Calculated results with some random noise added

ferroelectric orthorhombic HfO2, Zr_Hf-O_i complex by approximate HSE06 (remark: the host may rearrange around Zr_Hf–O_i(+2)) => location of ε(+2/0) above the valence band edge 1.12 eV
α-Al2O3, Ca_Al-La_Al pair by approximate HSE06 => ε(0/-1) above the valence band maximum 1.47 eV